# Estimates from a network trained on simulations for known or invented materials

Compound & Symmetry & System & Theory & Remark & Result \\
\hline
B4 Ni4 Ti1 Zr1(112̄0) surface & P3m1 & - & ML-DFT-r2SCAN & - & γ_surf 2.5 J/m² \\
amorphous Zn81In7Ga7Si5 oxide & - & - & ML-r2SCAN+rVV10 & a learned potential made the glass & energy of formation -1.7 eV per atom \\
1L-WSSe (S side down) in contact with IrTe₂ & - & - & ML-r2SCAN+rVV10 with HSE06 band edges & this method failed a lab check & φ_Bn 0.8 eV \\
Hf1 Pb2 S6 Th1 & P2₁/c & - & ML-HSE06+D3 & without LO-TO splitting & highest optical phonon frequency at Γ 364 cm-1 \\
ErAu/6H-SiC (0001) & - & - & ML-DFT-r2SCAN & - & interface energy 1.5 J/m² \\
C₆H₄Ag₂N₈ & Pna2₁ & - & ML-r2SCANh & - & ε_s 4.8 \\
La3Pd2Pt3 & Cmcm & (010) surface & ML-DFT-r2SCAN & - & workfunction 3.0 eV \\
Al3 F24 In4 Rh1 & Pna2₁ & - & ML-DFT-r2SCAN & without LO-TO splitting & highest optical phonon frequency at Γ 751 cm-1 \\
film of NdPt₂ (110) (Fd3̄m) on CsPbBr₃ (010) (Pnma) & - & - & ML-r2SCAN+rVV10 & this method failed a lab check & W_sep 1.4 J/m² \\
B3 Ge3 Nb2 Y3 Zr3 & I4/mmm & - & ML-r2SCAN+rVV10 & - & modulus of elasticity in shear 71 GPa \\
Si₁₋ₓGeₓ (x = 0.90625)/AlₓGa₁₋ₓAs (x = 0.375) interface on Si₀.₂₅Ge₀.₇₅(001) & - & - & ML-HSE06 with spin–orbit coupling & this method failed a lab check & CBM of the second layer relative to the first layer 0.2 eV \\
Al2 Be2 O5 & C222₁ & - & ML-r2SCAN+U & - & effective mass of holes 3.0 m_e \\
Sc6 Y1 Zr2(101̄1) surface & P6̄m2 & - & ML-DFT-r2SCAN & - & workfunction 3.3 eV \\
As2 O1 Sr4 & P2₁/m & - & ML-r2SCAN+rVV10 & - & bulk modulus 42 GPa \\
I41md NbAs(101) on P63/mmc BN(0001) & - & - & ML-r2SCAN+rVV10 & this method failed a lab check & W_sep 0.4 J/m² \\
film of Pa (101) (I4/mmm) on Cu (110) (Fm3̄m), fit 4 & - & - & ML-r2SCAN+rVV10 & this method failed a lab check & W_sep 3.4 J/m² \\